the interface of Ge with Hg$_{0.1875}$Zn$_{0.25}$Cd$_{0.3125}$Mg$_{0.25}$Se grown on ZnS$_{0.625}$Te$_{0.375}$(110) was studied in ML-HSE06 + spin-orbit coupling (remark: this method failed a lab check), where its barrier height for holes going from Ge to Hg$_{0.1875}$Zn$_{0.25}$Cd$_{0.3125}$Mg$_{0.25}$Se equals 1.28 eV.
a Sc$_2$GdN$_3$(01-11) slab (space group P-3m1, trigonal) was studied in ML-r2SCAN+rVV10, where its electron work function equals 2.93 eV.
a film of cubic Ta(110) on 4H SiC(10-10) was studied in ML-r2SCAN+rVV10 with HSE06 band edges (remark: this method failed a lab check), where its electron barrier height equals 1.49 eV.
amorphous Si93Al7 oxynitride with 20% N was studied in ML-r2SCAN with HSE06's shift (remark: a learned potential made the glass; this method failed a lab check), where its estimated optical band gap (Tauc) equals 5.91 eV.
Within ML-HSE06 hybrid DFT, Sn2Nb2O7 (space group Cc) is found to have an estimated E$_g$ of 2.37 eV.
Within ML-r2SCAN with HSE06 band edges, the TaB$_2$/O-terminated diamond(111) interface (remark: this method failed a lab check) is found to have an electron barrier height of 3.76 eV.
Within ML-r2SCAN meta-GGA, Cu3TaTe2Se2 (space group Cmm2) is found to have a shear modulus G of 24.5 GPa.
Within ML-r2SCAN with HSE06 band edges, Pb on Bi's site in SrBi6V4O20 (space group P-1) (in the growth that favours it most) (remark: further charges may be stable) is found to have a defect formation energy at mid-gap of 0.22 eV.
Within ML-r2SCAN meta-GGA, a NbTa/HfO$_2$ stack (remark: a learned potential made the glass; this method failed a lab check) is found to have an effective gate work function φ$_m$,eff of 3.74 eV.
Within ML-r2SCAN+rVV10, Be$_8$Sr$_2$Si$_3$PoS$_{16}$ (space group Cmc2$_1$, orthorhombic) is found to have a shear modulus G of 40.0 GPa.
Within ML-r2SCAN+rVV10, cubic V(110) on an orthorhombic Zn$_2$SnO$_4$(001) [spinel (100)] substrate (remark: this method failed a lab check) is found to have a W$_{sep}$ of 3.47 J m-2.
FeLa$_3$Ba (space group Pmmm, orthorhombic) was studied in ML-r2SCAN meta-GGA, where its plasma frequency ω$_p$ equals 2.15 eV.
Within ML-r2SCAN+rVV10, the TiSi$_2$(111) (C54 structure)/Tl(0001) interface (remark: this method failed a lab check) is found to have a W$_{sep}$ of 1.03 J m-2.
the interface of KNbO$_3$ with Pb$_{0.5}$Sr$_{0.5}$HfO$_3$ grown on La$_{0.5}$Y$_{0.5}$ScO$_3$(001) was studied in an ML model of a dielectric-dependent hybrid + spin-orbit coupling (remark: this method failed a lab check), where its barrier height for holes going from KNbO$_3$ to Sr$_{0.5}$Pb$_{0.5}$HfO$_3$ equals -0.78 eV.
Within ML-RPBE, the (100) surface of Sc2RuS4 (space group C2/m) is found to have an energy of adsorption of CO (GGA-RPBE) of -1.11 eV.
an In$_2$NiAsS$_2$(001) slab (space group I-4m2, tetragonal) (from the bulk band edges) was studied in ML-HSE06 hybrid DFT, where its IP equals 5.77 eV.
A dilute Zn impurity in Zr (space group I-43m, cubic) was studied in ML-r2SCAN meta-GGA, where its ΔH$_{sol}$ (elemental solute reference) equals -0.20 eV.
VKSe$_2$ (space group R-3m, rhombohedral) was studied in ML-r2SCAN meta-GGA, where its bulk modulus K equals 47.6 GPa.
TcRu$_3$Si$_4$ (space group R-3m, rhombohedral) was studied in ML-r2SCAN meta-GGA, where its bulk modulus K equals 272 GPa.
SrCr2(P2O7)2 (space group P-1) (at 300 K) was studied in ML-r2SCAN+U, where its lattice thermal conductivity κ$_l$ in the absence of isotopic disorder equals 3.6 W/mK.
KUO$_2$(CrO$_4$)(OH)·H$_2$O (space group P2$_1$/c, monoclinic) was studied in ML-r2SCAN meta-GGA, where its hole effective mass m$_p$* equals 13.4 m₀.
a-P$_{63}$Co$_{13}$B$_{24}$ was studied in ML-r2SCAN meta-GGA (remark: a learned potential made the glass; the modulus is about 15% above a fully relaxed glass's), where its Young's modulus of elasticity equals 105 GPa.
Within ML-r2SCAN meta-GGA, TcAl$_3$O$_8$ (space group P2$_1$/c, monoclinic) is found to have an electron effective mass of 2.31 m₀.
a Be$_{15}$ZnO$_{16}$(01-16) slab (space group P3m1, trigonal) was studied in ML-r2SCAN meta-GGA, where its surface energy γ equals 1.51 J m-2.
Within ML-r2SCAN meta-GGA, amorphous Ge24Al48Se28 (remark: a learned potential made the glass) is found to have a low-frequency dielectric constant of 13.5.
Within ML-r2SCAN and r2SCAN+rVV10, AgBaSbSe$_3$ (space group Cc, monoclinic) is found to have a high-frequency dielectric constant of 7.93.
Within ML-r2SCAN+rVV10 with HSE06 band edges, a film of orthorhombic Co$_2$Si(100) on tetragonal HgCdTe$_2$(112) [zincblende (110)] (remark: this method failed a lab check) is found to have an electron barrier height of -0.31 eV.
Within ML-r2SCAN with hybrid band edges, amorphous Sc0.7Ga0.3O1.5 on Si (remark: a learned potential made the glass; this method failed a lab check) is found to have a conduction band offset (CBO, barrier for electrons) of 1.21 eV.
Substitutional Li on the Ca site in Bi$_2$Mg$_2$Ca (space group P-3m1, trigonal) was studied in ML-r2SCAN+rVV10 with HSE06 band edges (remark: further charges may be stable), where its (0/1-) thermodynamic transition level above the valence band edge equals 0.01 eV.
Within ML-r2SCAN meta-GGA, Cr in Cu at 900 K is found to have a free energy change per solute atom on segregation from the bulk to grain boundaries of -0.30 eV.
The As_Ge–Ge_As double antisite in GeAs$_2$Te$_4$ (space group R-3m, rhombohedral) (charge: 0) was studied in ML-r2SCAN+rVV10, where its close anti-site pair energy equals 0.06 eV.
a Pt$_4$Mg$_2$O$_{11}$(001) slab (space group P-1, triclinic) (from the bulk band edges) was studied in ML-HSE06 hybrid DFT, where its IP equals 7.29 eV.